formula  space group  method  interband ε2 (1.5 eV)
Cr$_3$Mn$_5$  Cmmm  ML-r2SCAN  11.1
ZrMn$_2$Pt  P4/mmm  ML-r2SCAN  27.5
NiRhZn$_2$  P4/mmm  ML-r2SCAN  24.1
TiVWSi  F-43m  ML-r2SCAN  28.9
Pd4Cu7Au  P-3m1  ML-r2SCAN  19.8
ScMg$_3$Si$_4$  Pmm2  ML-r2SCAN  18.4
Cu$_2$Au$_3$Y$_4$  C2/m  ML-r2SCAN  20.6
Ca2Au4Ge3Sb  P63/mmc  ML-r2SCAN  21.1
YZrSc$_2$  Immm  ML-r2SCAN  23.3
Nd$_4$Fe$_5$Pd$_5$Pt$_{10}$  C2/m  ML-r2SCAN  31.3
La$_3$Cd$_3$PtBa$_2$  P-62m  ML-r2SCAN  20.9
ZrInAl  I4$_1$/amd  ML-r2SCAN  24.5
La$_2$ZnAu$_2$  C2/m  ML-r2SCAN  22.5
Mg$_3$Al$_6$Fe$_2$  I4/mmm  ML-r2SCAN  32.5
Ta$_2$VCr$_4$Pt$_6$  I4$_1$/a  ML-r2SCAN  35.6
Ag2Ta3Ga2  C2/m  ML-r2SCAN  26.5
Ta3Au2Cu  P4/mmm  ML-r2SCAN  22.8
Au$_{13}$Al$_5$  C2/m  ML-r2SCAN  25.5
LaYLi$_4$Ge$_2$  P-6m2  ML-r2SCAN  15.1
Ca$_2$BaPt$_3$  R3  ML-r2SCAN  16.5
Y2NbPt9  P4/mmm  ML-r2SCAN  29.8
Sc$_2$Pt$_2$Ge$_3$  Cmcm  ML-r2SCAN  21.3
Sc2Ga3Re2Si3Pt5  R3m  ML-r2SCAN  17.7
Ta$_4$Fe$_5$Ga  Pmmm  ML-r2SCAN  30.7
Al$_4$InPRu$_5$W  P4/mmm  ML-r2SCAN  10.6
NiPt$_2$Sn$_3$  P6$_3$/mmc  ML-r2SCAN  18.6
La$_3$In$_2$Al$_4$  C2/m  ML-r2SCAN  21.8
TaNb2Mo3  P4/mmm  ML-r2SCAN  24.4
Ca$_6$Fe$_2$Li  Immm  ML-r2SCAN  15.8
Rb3Hg3Cd  C2/m  ML-r2SCAN  9.5
Sb$_3$PbO$_4$  P-43n  ML-r2SCAN  1.97
Ca$_3$Ni$_2$Te$_6$Rh$_4$  P-31m  ML-r2SCAN  14.9